Estimates from a network trained on simulations for possibly hypothetical materials (not simulated directly).

formula & theory & remark & energy of formation from the elements [eV per atom] \\
\hline
hafnium silicon aluminum oxide glass (Si/(Hf+Si+Al) = 0.36, Al/(Hf+Si+Al) = 0.27) & ML-r2SCAN+rVV10 & a learned potential made the glass & -3.29 \\